Machine-learning estimates, not calculations

When F on O's site next to Ga on O's site in ceria (CeO2) (Fm-3m) is calculated with ML-HSE06 (remark: shallow levels aren't counted), the +1/0 level, VBM-referenced is 2.35 eV.
When a nearest-neighbor pair of a Mn atom at an interstitial site and W at a Zr site in Hf0.5Zr0.5O2 in hafnia's polar orthorhombic form, with Hf and Zr in alternate (001) planes is calculated with surrogate HSE06 (remark: shallow levels aren't counted), the +5/+4 charge-state transition energy above the VBM is 1.9 eV.
We ran ML-HSE06 on Hf on Al's site next to In on Al's site in rhombohedral LaAlO3 and found that its binding energy (Fermi level at mid-gap) is 0.06 eV.
We ran surrogate HSE06 on vacancy-mediated Re_Si (V_Si partner), q = +3 in SiC (4H) and found that its migration barrier is 5.61 eV.
We ran surrogate HSE06 on a F_i interstitial beside a vacancy on the indium site in ZB InP and found that its energy lowering upon pairing, v_In(0) + F_i(+1) → v_In–F_i(+1) is 1.45 eV.
We ran ML-estimated HSE06 on the As_C-Cu_C pair in diamond (remark: shallow levels aren't counted) and found that its +1/0 level, VBM-referenced is 0.54 eV.
When the Mo_Ti-F_i complex in anatase TiO2 is calculated with ML-HSE06, the binding energy (positive if they attract) (Fermi level at the host's own trapped hole's level) is -0.24 eV.
We ran estimated HSE06 on interstitial N next to interstitial O in monoclinic ZrO2 (P21/c) and found that its binding energy of the neutral pair is 1.22 eV.
We ran surrogate HSE06 on Lu_i in the +3 charge state in orthorhombic YF3 and found that its energy barrier for diffusion (excluding formation) is 2.09 eV.
When an antimony substitutional paired with a vanadium substitutional in diamond-cubic germanium (Fd-3m) is calculated with estimated hybrid DFT (HSE06), the complex binding energy (positive = bound) for Sb(Ge)^{+1} + vanadium(Ge)^{-1} ⇌ (Sb(Ge)–vanadium(Ge))^{0} is 0.65 eV.
We ran ML-predicted HSE06 on P at an O site paired with Re substituting for Si in α-quartz SiO2 (P3221) and found that its binding energy of the complex formed via P_O(+1) + Re_Si(+1) → P_O–Re_Si(+2) is 1.45 eV.
When the S_O-O_i complex in bixbyite In2O3 is calculated with ML-predicted HSE06 (remark: shallow levels aren't counted), the ε(+2/0) − E_V is 2.06 eV.
When the W_Ga substitutional defect in the first coordination shell of one O atom in place of a host As atom in zinc-blende GaAs is calculated with surrogate HSE06 (remark: shallow levels aren't counted), the location of ε(+2/+1) above the valence band edge is 0.69 eV.
We ran estimated HSE06 on the 1NN complex of Sc occupying one Ca site with Sn at a site normally held by Ca in fluorite CaF2 and found that its fixed-charge binding energy (q = +1) is 0.22 eV.
When the nearest-neighbour configuration of an empty N lattice site and an interstitial Be atom in wurtzite GaN is calculated with ML-predicted HSE06, the pair binding energy (v_N(+1) + Be_i(+2) → v_N–Be_i(+3)) is -0.49 eV.
We ran surrogate HSE06 on one C atom in place of a host Al atom adjacent to one Cu atom in an interstitial position in α-Al2O3 (R-3c) (remark: shallow levels aren't counted) and found that its +1/0 level relative to the VBM is 4.16 eV.